These calculated values have been blurred a little, so none is exact

[approximate HSE06] Hf0.5Zr0.5O2 in hafnia's polar orthorhombic form, with Hf and Zr in alternate (001) planes, N_O-Ti_Hf pair (remark: the host may rearrange around N_O–Ti_Hf(+5)): CBM-referenced depth of ε(+5/+3) = 4.38 eV
[approximate HSE06] θ-Al2O3, Si on the Al sublattice as a nearest neighbour of an interstitial H atom: transition level below conduction band (+2/0) = 3.18 eV
[approximate HSE06] 4H-SiC, complex of substitutional N on the C sublattice and N substituting for C (remark: N_C–N_C(+1) may not be converged): distance of the +1/0 level below the conduction band = 0.35 eV
[approximate HSE06] low quartz (SiO2), complex of the C-on-O substitution and a single F atom replacing O at nearest-neighbour separation (remark: the host may rearrange around C_O–F_O(+3); C_O–F_O(+3) may not be converged; C_O–F_O(+1) has rearranged away from the named sites): transition level below conduction band (+3/+1) = 6.81 eV
[approximate HSE06] monoclinic HfO2 (P21/c), Si_Hf substitutional defect adjacent to Sr at a site normally held by Hf (remark: some electrons of Si_Hf–Sr_Hf(-4) may be the host's own): E_C − ε(-2/-4) = -0.58 eV